Estimates for ideal, clean interfaces

estimated r²SCAN+rVV10 run on Ti3O (10-11)/CoB (001) finished: work of separation = 5.28 J/m²